All results below come from a machine-learned surrogate that estimates what the named method would give; none is a calculation or measurement. Some random noise has been added.

The short answer is that the ML-estimated r2SCAN+rVV10 relaxed separation energy per unit area for Ti(0001) deposited over 8.2 atoms of N per square nanometre on LaScO3(010) (remark: this method failed a lab check: a work of adhesion's change between two substrates) is about 2.4 J m⁻².
For reference, the ML-estimated r²SCAN relaxed work of separation (cost per unit area of detaching the film, with the impurity on the more favourable face) for Co(0001) in contact with Al-ended V2AlC(0001) across an interface containing C at a coverage of 0.56 ML (remark: not checked against measurements) is 3.0 J m⁻².
The short answer is that the ML-estimated r²SCAN interface segregation energy (lowest-energy interface site minus semiconductor bulk site) for one Co atom in an interstitial position at the buried interface of Re-covered Ge(100) (remark: an idealized interface) is about -2.67 eV.
The table lists the ML-estimated HSE Eb for neutral pair from neutral constituents (isolated defects minus complex) for a defect pair of substitutional Si on the O site and the Ta interstitial in cassiterite (tin dioxide) as about -0.5 eV.
Property: pair binding energy (neutral defects, positive if bound); system: La on Si's site next to Pd on Si's site in zinc-blende SiGe (F-43m, an ordered alloy); ML-estimated HSE value: about 1.1 eV.
Question: For an O interstitial paired with a substitutional In impurity at the Be site (O_i–In_Be) in bromellite (BeO), what is the binding energy (positive if they attract) (between neutral defects) in ML-estimated HSE? Answer: 6.1 eV.
For the Bi(O)–Te(O) pair in tetragonal ZrSiO₄ (I4₁/amd), ML-estimated HSE gives the E_b (positive if bound) for neutral pair from neutral constituents as 1.8 eV.
ML-estimated r²SCAN work of adhesion (energy per area to part the interface into relaxed surfaces, leaving the impurity where the energy is lower) for W(110) bonded to YF3(001) with 10.3 atoms/nm² of B in between (remark: not checked against measurements): about 0.4 J m⁻².
